crystal & functional & remark & estimated Tauc gap [eV] \\
\hline
glassy S44Se34Ga22 & ML-r2SCAN with HSE06's shift & a learned potential made the glass; this method failed a lab check & 1.50 \\